## Ba3Eu2MoO9 in C2/m
ML-DFT-HSE06 results
high-frequency dielectric constant: 4.32

## triclinic CsSeO2 in No. 2
ML-DFT-HSE06 results
high-frequency dielectric constant: 2.79

## tetragonal Rb2KScF6 in No. 87
ML-DFT-r2SCAN results
high-frequency dielectric constant: 2.04

## LiNbMoO6 in R3
ML-DFT-r2SCAN results
ε_elec from r2SCAN: 5.13

## triclinic Sc2CO in No. 2
ML-DFT-HSE06 results
high-frequency dielectric constant: 9.8

## CaHf(AlO3)2 in R-3
ML-DFT-r2SCAN results
ε_elec from r2SCAN: 3.29

## tetragonal Li2CaSnS4 in No. 121
ML-DFT-r2SCAN results
high-frequency dielectric constant: 4.76

## orthorhombic Ba2YInTe5 in No. 36
ML-r2SCAN and r2SCAN+rVV10 results
high-frequency dielectric constant: 7.56

## monoclinic CaB12H12 in No. 15
ML-DFT-r2SCAN results
high-frequency dielectric constant: 2.93

## NaCa(SeO4)F·2H2O in P21/m
ML-DFT-r2SCAN results
high-frequency dielectric constant: 2.40

## monoclinic RbCo2LaAl2Ti2O12 in No. 8
ML-DFT-r2SCAN results
ε_elec from r2SCAN: 5.13

## monoclinic (O2)AsF5 in No. 5
ML-r2SCAN+rVV10 and HSE06 results
high-frequency dielectric constant: 2.11